Estimated by a model fitted to DFT

At the estimated HSE06 level, a nearest-neighbor pair of substitutional Zn on the Sr sublattice and a Ta atom occupying a Sr site in tetragonal SrTiO3 [I4/mcm] (remark: shallow levels aren't counted) shows a location of ε(+1/-1) above the valence band edge of 3.27 eV.

According to ML-estimated HSE06, Be on Ga's site next to interstitial F in monoclinic Ga2O3 has a defect-pair binding energy for Be_Ga(-1) + F_i(-1) → Be_Ga–F_i(-2) of -0.2 eV.